## Nd₃AsSe₃ [R3c]
ML-r2SCAN meta-GGA results
electronic contribution to the dielectric constant from r2SCAN: 10.9

## Cs₂CaFe(CN)₆ [P2₁/c]
ML-r2SCAN meta-GGA results
incompressibility: 31.0 GPa

## MgCu intermetallic [Cmcm]
ML-r2SCAN meta-GGA results
plasma frequency ω_p: 7.43 eV

## YIn₃/AlGaSb₂(001)
ML-r²SCAN with HSE06 band edges results
remark: this method failed a lab check
E_c − E_F at the interface: 0.19 eV

## amorphous Si20Sb31S49
ML-r²SCAN+D3 results
remark: a learned potential made the glass
formation energy per atom: -0.39 eV atom⁻¹

## Mg6RhIn2 [P-62m]
ML-r2SCAN meta-GGA results
enthalpy of formation: -0.25 eV atom⁻¹

## Pm3̄m TmTl(100)/6H SiC(0001)B contact
ML-r²SCAN+rVV10 with HSE06 band edges results
remark: this method failed a lab check; 4f levels left out
E_c − E_F at the interface: 0.96 eV

## CaRuSbP2 [I-4m2]
ML-r2SCAN meta-GGA results
plasma frequency ω_p: 3.91 eV

## body-centered cubic columbium, isolated Co solute atom
ML-r2SCAN meta-GGA results
solution energy relative to the elemental solute: 0.27 eV

## alpha-anhydrous magnesium sulfate, N substituting for O (NO)
ML-r²SCAN with HSE06 band edges results
remark: further charges may be stable
(0/+1) donor level above the valence band: 1.09 eV

## InAs0.8125P0.1875/In0.0625Ga0.9375Sb on In0.1875Al0.8125Sb(001)
ML-HSE06 + spin-orbit coupling results
remark: this method failed a lab check
barrier height for holes going from the first layer to the second layer: -0.53 eV

## junction between LaScO₃ and PbHf₀.₅Ge₀.₅O₃, (001) orientation, at the in-plane lattice constant of KTaO₃
an ML model of a dielectric-dependent hybrid + spin-orbit coupling results
remark: this method failed a lab check
barrier height for electrons going from the first layer to the second layer: -2.37 eV

## Pd₃P/GaAs(110)
ML-r²SCAN with HSE06 band edges results
remark: this method failed a lab check
E_c − E_F at the interface: 0.71 eV

## a-Al₂O₃-SiO₂-La₂O₃ (molar ratio 29:55.1:15.9)
ML-HSE06 hybrid DFT results
remark: a learned potential made the glass
predicted E_g (with band tails): 5.60 eV

## Rh₅IrSe₈ (rhodium iridium selenide) [P2], (010) face
ML-r2SCAN meta-GGA results
specific surface energy: 0.77 J/m2

## SrSc₂SiO₆ [P2₁2₁2₁]
ML-r2SCAN meta-GGA results
effective mass of a hole (m*_h): 7.2 m_e